Predictions of a model fitted to DFT for real and hypothetical materials:

amorphous Ge36Se22Te42 by ML-DFT-HSE06 (remark: a learned potential made the glass) → estimated E_gap (excl. tail states) 1.42 eV